Machine-learning estimates for known or invented materials

At the ML-r2SCAN level, HfZrO4 (space group I41md) shows a lattice vibrational free energy at 50 K of 65.3 meV per atom.
At the ML-r2SCAN+rVV10 level, RbDyTe2 (space group R-3m) shows a lattice vibrational free energy at 50 K of 15.1 meV per atom.
According to ML-r2SCAN+rVV10, hexagonal EuAuGe (space group P6₃/mmc) has a lattice vibrational free energy at 50 K of 17.5 meV per atom.
According to ML-r2SCAN+rVV10, tetragonal VW₃Cl₁₅O₄ (space group I-42m) has a lattice vibrational free energy at 50 K of 43.6 meV per atom.
According to ML-r2SCAN+rVV10, Cs2AgCl3 (space group Pnma) has a lattice vibrational free energy at 50 K of 16.0 meV per atom.
At the ML-r2SCAN level, orthorhombic Ba₅Sr₁₀Ga₁₅SiN₂ (space group Amm2) shows a lattice vibrational free energy at 50 K of 22.3 meV per atom.
At the ML-r2SCAN level, Zn2VAsO6 (space group C2/c) shows a lattice vibrational free energy at 50 K of 67.6 meV per atom.
At the ML-r2SCAN+rVV10 level, tetragonal Li₂Sn₃Bi₄O₈F₄ (space group P4/mmm) shows a lattice vibrational free energy at 50 K of 48.2 meV per atom.
According to ML-r2SCAN+rVV10, tetragonal AgCuZnSiSe₄ (space group I-4) has a lattice vibrational free energy at 50 K of 29.5 meV per atom.
At the ML-r2SCAN+rVV10 level, rhombohedral GePH₄Cl₃ (space group R3m) shows a lattice vibrational free energy at 50 K of 126.8 meV per atom.
According to ML-r2SCAN, rhombohedral Sr₃TbRhO₆ (space group R-3c) has a lattice vibrational free energy at 50 K of 53.1 meV per atom.
At the ML-r2SCAN level, cubic RuTeSe (space group P2₁3) shows a lattice vibrational free energy at 50 K of 34.0 meV per atom.
According to ML-r2SCAN, loellingite iron diarsenide has a lattice vibrational free energy at 50 K of 42.1 meV per atom.
According to ML-r2SCAN, cubic Zr₃Zn₃C (space group Fd-3m) has a lattice vibrational free energy at 50 K of 38.4 meV per atom.
According to ML-r2SCAN, TaGa3 (space group Pmmn) has a lattice vibrational free energy at 50 K of 29.4 meV per atom.
At the ML-r2SCAN+rVV10 level, tetragonal MgInGaTe₄ (space group I-4) shows a lattice vibrational free energy at 50 K of 22.4 meV per atom.
At the ML-r2SCAN level, monoclinic LiAsTe₂ (space group P2₁) shows a lattice vibrational free energy at 50 K of 22.3 meV per atom.
According to ML-r2SCAN+U, trigonal TlZnVF₆ (space group P312) has a lattice vibrational free energy at 50 K of 43.3 meV per atom.
According to ML-r2SCAN, hexagonal LaZrZn₄ (space group P6/mmm) has a lattice vibrational free energy at 50 K of 24.6 meV per atom.
According to ML-r2SCAN, orthorhombic erbium orthoaluminate (space group Pnma) has a lattice vibrational free energy at 50 K of 74.7 meV per atom.
At the ML-r2SCAN+U level, orthorhombic NaSrFeF₆ (space group P2₁2₁2₁) shows a lattice vibrational free energy at 50 K of 46.1 meV per atom.
At the ML-r2SCAN+U level, monoclinic WTcO₄ (space group C2/m) shows a lattice vibrational free energy at 50 K of 73.1 meV per atom.
At the ML-r2SCAN level, rhombohedral Sr₆DySc(BO₃)₆ (space group R-3) shows a lattice vibrational free energy at 50 K of 87.0 meV per atom.
At the ML-r2SCAN+rVV10 level, Ba2SrCaSb2Te (space group Immm) shows a lattice vibrational free energy at 50 K of 16.0 meV per atom.